Surrogate-model predictions

Task: estimate the surrogate HSE06 result for Be on Hf's site next to Be on Hf's site in HfO2 [Pca21].
Answer: binding energy (positive if they attract) (Be_Hf(-1) + Be_Hf(-1) → Be_Hf–Be_Hf(-2)) 1.19 eV